Values estimated by a neural network for real and hypothetical materials (not simulated directly).

| Compound | Symmetry | Method | Result |
|---|---|---|---|
| C14H16CdN10O8 | P-1 | ML-r2SCAN+rVV10 | effective mass (holes) 12 mₑ |
| Ba3As2P4O16 | C2/c | ML-r2SCAN | effective mass (holes) 11 mₑ |
| Ho2Lu2TiNiMo8O24 | P2_1 | ML-r2SCAN+U | effective mass (holes) 8 mₑ |
| C12H14O6 | P2_1/c | ML-r2SCAN | effective mass (holes) 7 mₑ |
| NiVSi2O7 | P1 | ML-r2SCAN+U | effective mass (holes) 17 mₑ |
| Ge4SbCl5 | Pba2 | ML-r2SCAN+rVV10 | effective mass (holes) 0.6 mₑ |
| FeIO3 | C2/m | ML-r2SCAN+U | effective mass (holes) 4 mₑ |
| SrLaAuSe2S | Cmcm | ML-r2SCAN+rVV10 | effective mass (holes) 0.9 mₑ |
| Rb3Ca2PaS6 | C2/m | ML-r2SCAN+rVV10 | effective mass (holes) 2.9 mₑ |
| C19H13ClO2 | P2_1 | ML-r2SCAN+rVV10 | effective mass (holes) 9 mₑ |
| NaOsF6 | Fm-3m | ML-r2SCAN | effective mass (holes) 13 mₑ |
| Y4Ge2MoWO16 | I-4 | ML-r2SCAN+U | effective mass (holes) 7 mₑ |
| NaCaP3O9 | P-1 | ML-r2SCAN | effective mass (holes) 10 mₑ |
| Li4MnNbW2O12 | P1 | ML-r2SCAN | effective mass (holes) 4 mₑ |
| Cs3AlAs2 | Ibam | ML-r2SCAN+rVV10 | effective mass (holes) 1.1 mₑ |
| Cs2BaCeBe2F12 | Fmm2 | ML-r2SCAN | effective mass (holes) 16 mₑ |
| Al4Si3O12 | P2_12_12 | ML-r2SCAN | effective mass (holes) 10 mₑ |
| SrAgYTe3 | Cmcm | ML-r2SCAN+rVV10 | effective mass (holes) 0.5 mₑ |
| Ag2TeI2 | R-3m | ML-r2SCAN+rVV10 | effective mass (holes) 0.8 mₑ |
| AgAs3O9 | C222_1 | ML-r2SCAN | effective mass (holes) 4 mₑ |
| Tm2Lu4Cd2S11 | C2/c | ML-r2SCAN+rVV10 | effective mass (holes) 1.0 mₑ |
| Li2CaSiS4 | Pc | ML-HSE06 with spin-orbit coupling where it matters, averaged at 300 K, over all directions | direction-averaged hole mass from HSE06 1.4 mₑ |
| SrMg(TeO3)2 | P2_1/c | ML-r2SCAN | effective mass (holes) 3.1 mₑ |
| GeCuTeO5 | C2/c | ML-r2SCAN | effective mass (holes) 4 mₑ |
| RbPH2 | Imm2 | ML-r2SCAN+rVV10 | effective mass (holes) 0.8 mₑ |
| Al2InSi6Tc2SbIr4 | C2 | ML-r2SCAN | effective mass (holes) 0.6 mₑ |
| RbSb2F7 | C2/c | ML-r2SCAN | effective mass (holes) 5 mₑ |
| NaYMgMoO6 | Imma | ML-r2SCAN | effective mass (holes) 2.7 mₑ |
| Na5B2P3O13 | P2_1 | ML-r2SCAN | effective mass (holes) 24 mₑ |
| Cs2RbI3 | P-3m1 | ML-r2SCAN+rVV10 | effective mass (holes) 3.1 mₑ |
| Hf2TiSnPb4O12 | Cm | ML-HSE06 with spin-orbit coupling where it matters, averaged at 300 K | direction-averaged hole mass from HSE06 0.8 mₑ |
| TaNbRu2Sb2 | Pm | ML-r2SCAN | effective mass (holes) 0.7 mₑ |